Surrogate-model predictions

β-Lu2Si2O7(010) covered by cubic NbC(100) by ML-r2SCAN+rVV10 (remark: this method failed a lab check: work of separation) => work of separation 1.34 J m-2